According to ML-r2SCAN+rVV10, Ba5NbTe4Ir7N6 (I4/mmm) has a ΔE$_f$ of -0.75 eV atom⁻¹.

According to ML-PBE0, Ag$_2$TiNbSi$_2$O$_8$(PO$_4$) (Cc) has a predicted band-gap energy of 4.54 eV.

According to ML-r2SCAN+rVV10, Ag$_2$BaGeS$_4$(100)/Ge$_2$N$_2$O(110) (Cmc2$_1$) (remark: this method failed a lab check) has a work of separation per unit area of 0.93 J/m^2.

According to ML-r²SCAN, the (2$\bar{1}$$\bar{1}$6) surface plane of BiHfSbO$_6$ (P$\bar{3}$1c) (from the bulk band edges) has a VBM depth below vacuum of 6.38 eV.

At the ML-r2SCAN+rVV10 with HSE06 band edges level, the Gd$_3$NbO$_7$(010)/monoclinic Al$_2$O$_3$(100) interface (remark: 4f levels left out) shows a VBM of Gd$_3$NbO$_7$ relative to Al$_2$O$_3$ of 1.45 eV.

According to ML-r²SCAN, Cu$_2$MnZnSe$_4$ (P2/c) has a ΔE$_f$ of -0.48 eV atom⁻¹.

According to ML-r²SCAN, Ag as a dilute alloying solute in body-centered cubic Ta has an E$_{sol}$ relative to the pure solute element of 1.00 eV.

According to ML-HSE06, non-crystalline Si$_{13}$As$_{10}$S$_{77}$ (at.%) (remark: a learned potential made the glass) has a predicted band gap excluding tail states of 3.23 eV.

At the ML-HSE06 on a learned potential's paths level, Ra migration by the vacancy mechanism in RaY2O4 (Pnma) (charge: 2, path: the easiest) shows an E$_{mig}$ of 0.68 eV.

At the ML-r2SCAN+rVV10 with HSE06 band edges level, the YB$_{12}$(110)/NdN(100) contact (remark: this method failed a lab check; 4f levels left out) shows a Schottky barrier height for electrons of -0.45 eV.

According to ML-r2SCAN+rVV10 with HSE06 band edges, I4/mmm Ca4P2O(101) on P63/mmc InSe(0001) has a VBM of Ca$_4$P$_2$O relative to InSe of 0.83 eV.

According to ML-HSE06+SOC, the Al$_x$Ga$_{1-x}$As (x = 0.6875)–Al$_{0.0625}$Ga$_{0.9375}$As$_{0.875}$P$_{0.125}$ heterointerface, (001) orientation, at the in-plane lattice constant of GaAs (remark: this method failed a lab check) has a VBM of Al$_{0.6875}$Ga$_{0.3125}$As relative to Al$_{0.0625}$Ga$_{0.9375}$As$_{0.875}$P$_{0.125}$ of -0.32 eV.